These calculated values have been blurred a little, so none is exact

{"formula": "corundum (Al2O3)", "case": "Ga on Al's site next to Ge on Al's site", "xc": "approximate HSE06", "binding energy (positive if they attract) (Ga_Al(0) + Ge_Al(-1) → Ga_Al–Ge_Al(-1)) [eV]": 0.14}
{"formula": "quartz-type GeO2", "case": "N on O's site next to interstitial H", "xc": "approximate HSE06", "ε(+2/+1) above the valence band maximum [eV]": 0.21}